# ML estimates for possibly hypothetical materials

We ran ML-HSE06 on a magnesium-for-lithium substitution (MgLi) in Li3AsSeO3 (No. 161) (remark: further charges may be stable) and found that its ε(1+/0) − Ev is 3.43 eV.